Output of a DFT surrogate for possibly hypothetical materials (not first-principles results).

ML-r²SCAN run on FeCoAl3 (Fd-3m) finished: compression modulus = 133 GPa
ML-r²SCAN run on RhZn6 (C2/c) finished: compression modulus = 117 GPa
ML-r²SCAN run on orthorhombic SrMg4 (Ccce) finished: compression modulus = 29 GPa
ML-r²SCAN run on trigonal TiIr3Au2 (P-3m1) finished: compression modulus = 243 GPa
ML-r²SCAN run on orthorhombic V2MoSi (Ama2) finished: compression modulus = 232 GPa
ML-DFT-LDA run on Hf3Ti3GeSi2 (P-62m) finished: compression modulus = 157 GPa
ML-r²SCAN run on Y2AlSi2Ni2Ge (P-4m2) finished: compression modulus = 118 GPa
ML-r²SCAN run on Ca2RhIrGa (Imm2) finished: compression modulus = 91 GPa
ML-r2SCAN+rVV10 run on monoclinic C16H14Cl2Cu2N2O2 (P2_1/c) finished: compression modulus = 17 GPa
ML-r²SCAN run on monoclinic Ca9GaCu6Ag13N (Pm) finished: compression modulus = 60 GPa
ML-r²SCAN run on monoclinic WNi4Ru (Cm) finished: compression modulus = 269 GPa
ML-r²SCAN run on orthorhombic GeTa2O7 (Pnma) finished: compression modulus = 159 GPa